ordered Cd0.875Zn0.125Te (F-43m, no. 216), Ni at the Zn position (Ni(Zn)) by ML-HSE06 hybrid DFT (remark: further charges may be stable) -> acceptor level (0/-) above Ev 1.12 eV
Sr3Al3Ge2SbO14 (P321), Cl on O's site by ML-HSE06 hybrid DFT (remark: further charges may be stable) -> acceptor level (0/-) above Ev 4.29 eV
RuTaSb (F-43m, no. 216), N at the Sb position (N(Sb)) by ML-HSE06 hybrid DFT (remark: further charges may be stable) -> acceptor level (0/-) above Ev 0.71 eV
dirubidium pentafluoroaluminate (I4_1md, no. 109), Rb antisite on the F site (Rb(F)) by ML-DD-RSH-CAM (remark: further charges may be stable) -> acceptor level (0/-) above Ev 9.34 eV
magnesium silicon nitride (Pna2_1, no. 33), N antisite on the Si site (N(Si)) by ML-r2SCAN with HSE06 band edges (remark: further charges may be stable) -> acceptor level (0/-) above Ev 2.87 eV
TiMn2O6 (P-31m, no. 162), Al at the Ti position (Al(Ti)) by ML-HSE06 hybrid DFT (remark: further charges may be stable) -> acceptor level (0/-) above Ev 0.43 eV
AcKTe2 (R-3m, no. 166), Se at the Te position (Se(Te)) by ML-r2SCAN+rVV10 with HSE06 band edges (remark: further charges may be stable) -> acceptor level (0/-) above Ev 2.79 eV
boron nitride (P6_3/mmc, no. 194), C at the B position (C(B)) by ML-PBE0 (remark: further charges may be stable) -> acceptor level (0/-) above Ev 5.69 eV